Surrogate-model predictions

Formula & Space group & System & Theory & Remark & Result \\
\hline
wurtzite BeO & P63mc & silicon in place of one beryllium atom paired with titanium at a beryllium site & ML-HSE06 & shallow levels aren't counted & transition level above valence band (+2/0) 6.03 eV \\
monoclinic HfO2 & - & Be_Hf-F_O complex & ML-predicted HSE06 & shallow levels aren't counted & ε(+1/-1) − E_V 1.13 eV \\
bixbyite Y2O3 & - & substitutional Nb on the Y sublattice beside a B atom occupying an Y site & ML-predicted HSE06 & shallow levels aren't counted & -1/-2 level, VBM-referenced 5.27 eV \\
fluorite CaF2 & - & Li_Ca-Ca_i complex & surrogate HSE06 & shallow levels aren't counted & transition level above valence band (+2/+1) 0.42 eV \\
bixbyite In2O3 & - & Ag_In-Cl_i pair & estimated HSE06 & shallow levels aren't counted & ε(0/-1) referenced to the valence band edge 1.1 eV \\
zinc-blende ZnTe & - & Zn vacancy next to an extra, interstitial O atom & ML-predicted HSE06 & shallow levels aren't counted & -1/-2 level relative to the VBM 0.84 eV \\
θ-Al2O3 & - & C at an Al site next to a Cl interstitial & ML-HSE06 & shallow levels aren't counted & transition level above valence band (+1/0) 2.76 eV \\
cubic BN & - & As on the N sublattice and Ti on the B sublattice on neighbouring sites & estimated HSE06 & shallow levels aren't counted & thermodynamic charge transition level (+3/+2) from the valence band 0.13 eV \\
bulk 2H-WS2 & - & O on S's site next to interstitial Be & estimated HSE06 & shallow levels aren't counted & thermodynamic charge transition level (+2/+1) from the valence band 0.73 eV \\
4H-SiC & P63mc & Li_i interstitial beside S on the Si site & surrogate HSE06 & shallow levels aren't counted & location of ε(+1/0) above the valence band edge 2.89 eV \\
wurtzite AlN & - & complex of a gallium atom occupying a nitrogen site and germanium substituting for aluminum & estimated HSE06 & shallow levels aren't counted & transition level above valence band (+5/+4) 0.35 eV \\
diamond & - & substitutional P on the C site as a nearest neighbour of Ba at a site normally held by C & estimated HSE06 & shallow levels aren't counted & transition level above valence band (+1/0) 2.2 eV \\
diamond cubic Si & Fd-3m & Cu interstitial paired with a H atom at an interstitial site & ML-HSE06 & shallow levels aren't counted & transition level above valence band (+2/0) 0.04 eV \\
B4 ZnO & - & Ag_Zn-Ca_Zn complex & ML-predicted HSE06 & shallow levels aren't counted & thermodynamic charge transition level (0/-1) from the valence band 1.2 eV \\
tetragonal SrTiO3 & - & interstitial lithium beside a Cu_i interstitial & surrogate HSE06 & shallow levels aren't counted & E(+3/+2) − E_VBM 1.54 eV \\
HfZrO4 & Pc & Na on Zr's site next to interstitial F, an ordered alloy & ML-estimated HSE06 & shallow levels aren't counted & -1/-2 charge-state transition energy above the VBM 1.39 eV \\